Machine-learning estimates for possibly hypothetical materials.

Formula  Symmetry  Functional  ρλ product along the best axis [×10⁻¹⁶ Ω m²]
Zn6Eu5Ge9  Cmcm  ML-DFT-r2SCAN  31.9
B3CuIn2  P4/mmm  ML-DFT-r2SCAN  9.5
BiMg3Pd4  Pmmm  ML-DFT-r2SCAN  11.9
Y23Zr11C26  C2/m  ML-DFT-r2SCAN  42.4
GeHfPt2  Cmcm  ML-DFT-r2SCAN  11.8
As2BaCu4  P-1  ML-DFT-r2SCAN  22.2
Fe6IrRh  P4/mmm  ML-DFT-r2SCAN  13.0
Ca5Cu10Ge10Sr  Immm  ML-DFT-r2SCAN  13.8
Ga2Pt2SiSr2  C2/m  ML-DFT-r2SCAN  12.6
Pr3Ru2Ge2  Pbcm  ML-DFT-r2SCAN  30.6
AgNiO3  Cmc21  ML-r2SCAN+U  29.3
PrRh2Zn2  I4/mmm  ML-DFT-r2SCAN  14.2
InLa2PdSi2  P-6m2  ML-DFT-r2SCAN  21.6
La5NiZn2  Pbam  ML-DFT-r2SCAN  21.1
Hf3SeZn4  I4/mcm  ML-DFT-r2SCAN  17.0
Mg2WN3  C2/c  ML-DFT-r2SCAN  34.2
ScInZr2N2  P63/mmc  ML-DFT-r2SCAN  17.9
AgLa2PdSr  P31  ML-DFT-r2SCAN  28.7
Au5GeMg6  Cmmm  ML-DFT-r2SCAN  11.2
RuPt2Mg3  P4/mmm  ML-DFT-r2SCAN  10.7
SbSr6Zn  Amm2  ML-DFT-r2SCAN  44.5
Rh2ZnAg3  Pmc21  ML-DFT-r2SCAN  11.6
Ir2Si5  P63/mmc  ML-DFT-r2SCAN  14.7
Ge2Mg2Tm3  Cmmm  ML-DFT-r2SCAN  18.7